Calculated results with some random noise added

Calculations on the Hf_Si-K_i pair in α-quartz SiO2 in P3221 with approximate HSE06 (remark: the host may rearrange around Hf_Si–K_i(-1)) yield a ε(+1/-1) referenced to the valence band edge of 6.71 eV.
Calculations on the B monovacancy and Be on the B sublattice side by side in cubic BN with approximate HSE06 (remark: Be_B–v_B(-3) may not be converged; Be_B–v_B can rearrange into a lower defect) yield a location of ε(-2/-3) above the valence band edge of 2.82 eV.
Calculations on B on the C sublattice and one H atom in an interstitial position on neighbouring sites in 4H-SiC with approximate HSE06 yield a position of the 0/-2 level above the VBM of 3.46 eV.
With approximate HSE06, we obtain for the As_Te-As_Te pair in zinc-blende CdTe (remark: a lower state of As_Te–As_Te(-1) may be missing; a lower state of As_Te–As_Te(+1) may be missing) a +1/-1 thermodynamic level (from VBM) of 0.71 eV.
Calculations on substitutional fluorine on the oxygen sublattice paired with sulfur replacing an oxygen atom in monoclinic Ga2O3 with approximate HSE06 yield a +3/+1 charge-state transition energy above the VBM of 1.14 eV.
With approximate HSE06, we obtain for the first-neighbour pair formed by a single F interstitial and Zn substituting for Ga in wurtzite GaN (remark: Zn_Ga–F_i(+1) can rearrange into a lower defect; Zn_Ga–F_i can rearrange into a lower defect) a +1/0 level, VBM-referenced of -0.07 eV.
Calculations on gallium replacing an arsenic atom paired with a V_As vacancy in zinc-blende GaAs with approximate HSE06 (remark: Ga_As–v_As can rearrange into a lower defect) yield a +1/0 thermodynamic level (from VBM) of 0.19 eV.
Calculations on the nearest-neighbour configuration of substitutional Si on the Hf site and the H_i defect in hafnon, HfSiO4 with approximate HSE06 (remark: some electrons of Si_Hf–H_i(-3) may be the host's own) yield an energy of the -1/-3 transition above the valence band top of 6.7 eV.
With approximate HSE06, we obtain for Y on Zr's site next to interstitial H in monoclinic ZrO2 an energy of the +1/0 transition above the valence band top of 0.07 eV.
With approximate HSE06, we obtain for an interstitial H atom in the first coordination shell of W at a site normally held by In in crystalline InGaZnO4, with Ga and Zn ordered in rows (remark: at or just beyond a band edge in HSE06) a location of ε(+2/+1) above the valence band edge of 2.78 eV.
Calculations on Ti on Hf's site next to interstitial N in monoclinic HfO2 with approximate HSE06 (remark: Ti_Hf–N_i can rearrange into a lower defect) yield a +1/-1 ionization level above the VBM of 2.52 eV.
Calculations on the F_O-La_Al pair in α-Al2O3 with approximate HSE06 (remark: some electrons of F_O–La_Al(-2) may be the host's own) yield a (-1/-2) level measured from the valence band maximum of 7.69 eV.
Calculations on the V_O-V_O complex in bixbyite Y2O3 with approximate HSE06 (remark: at or just beyond a band edge in HSE06) yield a -1/-3 thermodynamic level (from VBM) of 5.46 eV.
Calculations on interstitial H beside a Si_Ge substitution in α-quartz GeO2 in P3121 with approximate HSE06 (remark: the host may rearrange around Si_Ge–H_i(-1)) yield a thermodynamic charge transition level (+1/-1) from the valence band of 4.26 eV.
With approximate HSE06, we obtain for a C_N substitution next to a Zn_Al substitution in wurtzite AlN (remark: C_N–Zn_Al(+4) can rearrange into a lower defect; C_N–Zn_Al(+4) may not be converged; C_N–Zn_Al(+3) has rearranged away from the named sites) a transition level above valence band (+4/+3) of 0.42 eV.
With approximate HSE06, we obtain for Ti at a site normally held by Mg and the V_O defect side by side in rock-salt MgO a (+3/+2) level measured from the valence band maximum of 2.24 eV.